Surrogate-model predictions

When I41md TaAs(103) grown on P63/mmc NiSb(0001) is calculated with estimated r2SCAN+rVV10, the work of separation is 2.8 J/m². We ran estimated r2SCAN+rVV10 on Fm-3m HfB12(111) grown on Pm-3m TiIr3(100) and found that its work of separation is 6.1 J/m². When Cmcm Sr2Ta2O7(010) on P-1 Nb2Se9(001) is calculated with estimated r2SCAN+rVV10, the work of separation is 0.2 J/m². When Pm-3n V3Sb(110) grown on Pm-3m BaNbO3(100) is calculated with estimated r2SCAN+rVV10, the work of separation is 3.8 J/m². We ran estimated r2SCAN+rVV10 on P63/mmc Hf(10-10) grown on Pna21 ZnCl2(100) (remark: this method failed a lab check: work of separation) and found that its work of separation is 2 J/m². We ran estimated r2SCAN+rVV10 on P6/mmm LaZn5(10-10) grown on Fm-3m LuS(100) and found that its work of separation is 1.4 J/m². We ran estimated r2SCAN+rVV10 on P213 PtAl(100) grown on Pm-3m SrTiO3(100) (remark: this method failed a lab check: work of separation) and found that its work of separation is 1.3 J/m². We ran estimated r2SCAN+rVV10 on Cmc21 Sr2Nb2O7(010) grown on Fd-3m ZnAl2O4(110) and found that its work of separation is 1.2 J/m². When I-4 Zr3Te(100) grown on P4/mmm TiAl(101) is calculated with estimated r2SCAN+rVV10, the work of separation is 2.9 J/m². We ran estimated r2SCAN+rVV10 on P4/mmm FePt(101) grown on P6/mmm LaZn5(0001) and found that its work of separation is 3.6 J/m². We ran estimated r2SCAN+rVV10 on Cmcm ZrSi(010) grown on F-43m BN(100) (remark: this method failed a lab check: work of separation) and found that its work of separation is 2.6 J/m². When Fm-3m Al(110) grown on Aem2 Bi2TeO5(100) is calculated with estimated r2SCAN+rVV10 (remark: this method failed a lab check: work of separation), the work of separation is 1.1 J/m². We ran estimated r2SCAN+rVV10 on Fm-3m Ni(111) on Pm-3m SrTiO3(100) (remark: this method failed a lab check: work of separation) and found that its work of separation is 1.5 J/m². We ran estimated r2SCAN+rVV10 on Pnnm FeSe2(101) on Pm-3m KZnF3(100) and found that its work of separation is 0.6 J/m². When Pm-3m Pd3Sn(111) grown on Fm-3m AgBr(100) is calculated with estimated r2SCAN+rVV10 (remark: this method failed a lab check: work of separation), the work of separation is 1.1 J/m². We ran estimated r2SCAN+rVV10 on C2/m CoGe(001) grown on P63/mmc Mo2GaC(0001) and found that its work of separation is 4.4 J/m². We ran estimated r2SCAN+rVV10 on TiAl-terminated antiperovskite-type Ti3AlC(001) with a Ru(0001) overlayer (remark: this method has passed no lab check, and failed one on pairs that react) and found that its work of separation is 4.4 J/m². When Im-3m Mo(100) grown on R-3m Sr2NI(11-20) is calculated with estimated r2SCAN+rVV10 (remark: this method failed a lab check: work of separation), the work of separation is 1.5 J/m². We ran estimated r2SCAN+rVV10 on P6/mmm YB2(11-20) on Pm-3m BaNbO3(100) and found that its work of separation is 2.1 J/m². We ran estimated r2SCAN+rVV10 on Pnma Cr3C2(001) grown on Pmmn Cu3Sn(001) and found that its work of separation is 3.1 J/m². We ran estimated r2SCAN+rVV10 on R-3m RbYS2(0001) grown on C2/m As2Te3(001) and found that its work of separation is 0.3 J/m². We ran estimated r2SCAN+rVV10 on I4/mcm CuAl2(101) grown on P63/mmc Ta2GaC(0001) and found that its work of separation is 3.9 J/m². We ran estimated r2SCAN+rVV10 on F-43m ScPtSb(110) grown on I-42d ZnSnSb2(110) and found that its work of separation is 1.8 J/m². When I41/a CaZnF4(101) grown on P63mc CdS(11-20) is calculated with estimated r2SCAN+rVV10, the work of separation is 0.6 J/m². When I4/mcm Mo5Ge3(101) grown on P-31m Ta2N(10-10) is calculated with estimated r2SCAN+rVV10, the work of separation is 4.6 J/m². When γ-LiAlO2-type LiAlO2(100) with a Ca(111) overlayer is calculated with estimated r2SCAN+rVV10 (remark: this method failed a lab check: a work of adhesion's change between two substrates), the work of separation is 0.4 J/m². We ran estimated r2SCAN+rVV10 on P42/mnm TaO2(110) grown on P4/nmm HfSiS(001) and found that its work of separation is 0.7 J/m². When P-3m1 Ni2In3(0001) grown on Pm-3m SrTl(111) is calculated with estimated r2SCAN+rVV10, the work of separation is 1.8 J/m². When P-6m2 TaN(10-10) grown on I4/mmm Gd2BiO2(101) is calculated with estimated r2SCAN+rVV10, the work of separation is 1.1 J/m². When P6/mmm CoSn(10-10) grown on P4mm PbTiO3(100) is calculated with estimated r2SCAN+rVV10 (remark: this method failed a lab check: work of separation), the work of separation is 1.3 J/m². When P21/m Nb2Se3(10-1) grown on Fd-3m Lu2Sn2O7(110) is calculated with estimated r2SCAN+rVV10 (remark: this method failed a lab check: work of separation), the work of separation is 1 J/m². When La(111) on SrO(001) (rock salt structure) is calculated with estimated r2SCAN+rVV10 (remark: this method failed a lab check: a work of adhesion's change between two substrates), the work of separation is 1 J/m².